# Estimates from a network trained on simulations for known or invented materials (not simulated directly)

Task: estimate the ML-r2SCAN meta-GGA result for Ho2 Li3 Lu1 S4 Se2 (space group R-3m, no. 166).
Answer: ZPE 35 meV atom⁻¹

Task: estimate the ML-r²SCAN+rVV10 and r²SCAN result for Cl9 Nb2 Rb5 S4 (space group Pbam, no. 55).
Answer: Frohlich coupling strength for holes 8

Q: What does ML-r2SCAN meta-GGA give for Ca2Rh5InSi2 (space group P-3m1)?
A: The reflectivity for light of wavelength 450 nm is 48 %.

Q: What does ML-r2SCAN meta-GGA give for Au6 Mn1 Zn1 (space group I4/mmm, no. 139)?
A: The transverse wave speed c_T is 1.2 km/s.